# A fitted model's guesses

compound & symmetry & method & energy of the next same-spin conduction band above the lowest conduction band [eV] \\
\hline
monoclinic Cs$_2$YPuSe$_4$ & P2/m, No. 10 & ML-r2SCAN+rVV10 & 0.02 \\